Surrogate-model predictions

## Pnma TlAgTe(001) covered by R-3m Cs2O(0001)
ML-r2SCAN+rVV10 results
work of separation W_sep: 0.3 J/m^2

## P3_121 GeO2(10-11) covered by Pm-3m TmAu(111)
ML-r2SCAN+rVV10 results
remark: this method failed a lab check: work of separation
work of separation W_sep: 3.32 J/m^2

## P6_3/mmc LaSeF(0001) covered by P6_3/mmc Ti2AlC(0001)
ML-r2SCAN+rVV10 results
remark: this method failed a lab check: work of separation
work of separation W_sep: 1.32 J/m^2

## P6/mmm YCo5(10-10) on P-3m1 MgCl2(0001)
ML-r2SCAN+rVV10 results
remark: this method failed a lab check: work of separation
work of separation W_sep: 0.39 J/m^2

## R-3 CrBr3(0001) on P-6m2 GaSe(0001)
ML-r2SCAN+rVV10 results
work of separation W_sep: 0.26 J/m^2

## P6_3/mmc MoS2(0001) covered by Im-3m Na(100)
ML-r2SCAN+rVV10 results
remark: this method failed a lab check: work of separation
work of separation W_sep: 0.74 J/m^2

## R-3c InBO3(10-14) on R-3c MgCO3(10-14)
ML-r2SCAN+rVV10 results
work of separation W_sep: 1.69 J/m^2

## P4/nmm TaMoN(001) on Pm-3m PrMg(100)
ML-r2SCAN+rVV10 results
work of separation W_sep: 1.94 J/m^2

## Fm-3m SrS(100) covered by F-43m LiAlGe(110)
ML-r2SCAN+rVV10 results
work of separation W_sep: 0.41 J/m^2

## Pmmn Cu3Al(001) covered by I4_1/amd YSi2(103)
ML-r2SCAN+rVV10 results
work of separation W_sep: 2.09 J/m^2

## Cmcm NbB(010) covered by Ccce AuSn4(010)
ML-r2SCAN+rVV10 results
work of separation W_sep: 3.19 J/m^2

## I4/mcm Pt3Ge(112) on Fd-3m Si(110)
ML-r2SCAN+rVV10 results
remark: this method failed a lab check: work of separation
work of separation W_sep: 3.51 J/m^2

## Fm-3m VH2(111) on Pnma Cr3C(010)
ML-r2SCAN+rVV10 results
work of separation W_sep: 4.57 J/m^2

## P6_3mc AlN(11-20) covered by Pm-3n Nb3Pt(100)
ML-r2SCAN+rVV10 results
remark: this method failed a lab check: work of separation
work of separation W_sep: 3.15 J/m^2

## Fm-3m NdTe(100) on I-4 BPO4(100)
ML-r2SCAN+rVV10 results
remark: this method failed a lab check: work of separation
work of separation W_sep: 0.61 J/m^2

## I4_1/amd WB(112) covered by P-6m2 TaN(10-10)
ML-r2SCAN+rVV10 results
work of separation W_sep: 2.24 J/m^2

## R-3m Ba3P2O8(0001) covered by Fd-3m HfMo2(111)
ML-r2SCAN+rVV10 results
remark: this method failed a lab check: work of separation
work of separation W_sep: 1.44 J/m^2

## I4/mmm La2BiO2(103) covered by Im-3m Mo(110)
ML-r2SCAN+rVV10 results
work of separation W_sep: 1.99 J/m^2

## Cmce Ga(100) covered by P-6m2 MoC(11-20)
ML-r2SCAN+rVV10 results
work of separation W_sep: 2.8 J/m^2

## Ni(111) on NbC(110) (rock salt structure)
ML-r2SCAN+rVV10 results
remark: this method has passed no lab check, and failed one on pairs that react
work of separation W_sep: 4.41 J/m^2

## Pmc2_1 ScAlN2(100) [wurtzite (11-20)] covered by Pnna BiTaO4(010)
ML-r2SCAN+rVV10 results
work of separation W_sep: 1.76 J/m^2

## P63/mmc Ti2AlC(0001) on Pnma GdGaO3(110)
ML-r2SCAN+rVV10 results
remark: this method failed a lab check: work of separation
work of separation W_sep: 3.3 J/m^2

## P-6m2 InSe(0001) covered by Pnma PdSi(101)
ML-r2SCAN+rVV10 results
remark: this method failed a lab check: work of separation
work of separation W_sep: 0.58 J/m^2

## P6_3/mmc AlTi4N3(0001) covered by Cmcm HfTe5(010)
ML-r2SCAN+rVV10 results
work of separation W_sep: 2.14 J/m^2